# Predictions of a model fitted to DFT for possibly hypothetical materials (not simulated directly)

Task: estimate the ML-DFT (r2SCAN) result for Mg4Te3Se in Pm-3m, #221.
Answer: conduction-band density-of-states effective mass 0.37 m_e

Q: What does ML-DFT (r2SCAN) give for Ca2AsNbO7 in Cm, #8?
A: The conduction-band density-of-states effective mass is 2.7 m_e.

Q: What does ML-r2SCAN+U give for Ni3VO5 in R-3m?
A: The conduction-band density-of-states effective mass is 6.8 m_e.

Task: estimate the ML-r2SCAN+rVV10 result for ULaNaS4 in Imma, #74.
Answer: conduction-band density-of-states effective mass 5.0 m_e

Task: estimate the ML-DFT (r2SCAN) result for SrY7Ca5Nb3O24 in P1.
Answer: conduction-band density-of-states effective mass 5.5 m_e

Task: estimate the ML-DFT (r2SCAN) result for AuHg3S4Br in P63mc, #186.
Answer: conduction-band density-of-states effective mass 0.32 m_e

Q: What does ML-r2SCAN+rVV10 give for K3Sc4TlSe8 in R-3m?
A: The conduction-band density-of-states effective mass is 1.80 m_e.

Q: What does ML-DFT (r2SCAN) give for CdC4N2H14Br4 in P21/c, #14?
A: The conduction-band density-of-states effective mass is 0.83 m_e.

Q: What does ML-r2SCAN+rVV10 give for Mo2Li2O7 in P-1, #2?
A: The conduction-band density-of-states effective mass is 11.5 m_e.

Task: estimate the ML-r2SCAN+U result for ScVP2O8 in C2/m, #12.
Answer: conduction-band density-of-states effective mass 12.0 m_e

Q: What does ML-r2SCAN+rVV10 give for SrPd2B2O6 in P-3, #147?
A: The conduction-band density-of-states effective mass is 5.2 m_e.

Q: What does ML-r2SCAN+rVV10 give for LaHfO6As in P2/c, #13?
A: The conduction-band density-of-states effective mass is 0.70 m_e.